These calculated values have been blurred a little, so none is exact

Task: estimate the approximate HSE06 result for an interstitial H atom complexed with a W-on-Hf substitution in monoclinic hafnium oxide (P21/c).
Answer: complex binding energy for (W_Hf–H_i)^- from W_Hf^0 + H_i^- (positive if bound) 0.13 eV

Q: What does approximate HSE06 give for a vacant O site complexed with a F-on-O substitution in rutile germanium dioxide (P42/mnm)?
A: The complex binding energy for neutral defects (positive if bound) is 0.43 eV.

Task: estimate the approximate HSE06 result for a P-on-S substitution complexed with a Cl-on-S substitution in 2H-molybdenum disulfide.
Answer: complex binding energy for neutral defects (positive if bound) 1.04 eV

Task: estimate the approximate HSE06 result for a vacant Hf site complexed with a F-on-O substitution in HZO (Pc) (ordered alloy phase) (remark: F_O–v_Hf can rearrange into a lower defect; v_Hf can rearrange into a lower defect).
Answer: complex binding energy for (F_O–Va_Hf)^3- from F_O^+ + Va_Hf^4- (positive if bound) 1.86 eV

Q: What does approximate HSE06 give for a N-on-O substitution complexed with a Mg-on-Al substitution in theta-alumina?
A: The complex binding energy for (Mg_Al–N_O)^- from Mg_Al^- + N_O^0 (positive if bound) is -0.22 eV.

Q: What does approximate HSE06 give for an interstitial Na atom complexed with a B-on-Si substitution in α-quartz silica (P3221)?
A: The complex binding energy for (B_Si–Na_i)^0 from B_Si^- + Na_i^+ (positive if bound) is 1.61 eV.

Task: estimate the approximate HSE06 result for a Mg-on-Si substitution complexed with a Cl-on-C substitution in 4H-silicon carbide (P63mc).
Answer: complex binding energy for (Cl_C–Mg_Si)^0 from Cl_C^2+ + Mg_Si^2- (positive if bound) 3.35 eV

Q: What does approximate HSE06 give for Fe on Ga's site next to interstitial Ga in wurtzite GaN (P63mc) (remark: Fe_Ga–Ga_i(+2) has rearranged away from the named sites)?
A: The complex binding energy for (Fe_Ga–Ga_i)^2+ from Fe_Ga^0 + Ga_i^2+ (positive if bound) is 3.05 eV.

Task: estimate the approximate HSE06 result for a Zr-on-La substitution complexed with a Sr-on-La substitution in hexagonal lanthanum oxide.
Answer: complex binding energy for (Sr_La–Zr_La)^0 from Sr_La^- + Zr_La^+ (positive if bound) -0.09 eV

Q: What does approximate HSE06 give for a Sn-on-Ga substitution complexed with a N-on-O substitution in β-gallium oxide (C2/m)?
A: The complex binding energy for (N_O–Sn_Ga)^2+ from N_O^+ + Sn_Ga^+ (positive if bound) is -0.11 eV.

Q: What does approximate HSE06 give for a Sn-on-In substitution complexed with a Hf-on-In substitution in IGZO (P2/m) (ordered alloy phase)?
A: The complex binding energy for (Hf_In–Sn_In)^2+ from Hf_In^+ + Sn_In^+ (positive if bound) is 0 eV.

Task: estimate the approximate HSE06 result for an interstitial H atom complexed with an O-on-N substitution in boron nitride (F-43m).
Answer: complex binding energy for neutral defects (positive if bound) 3.4 eV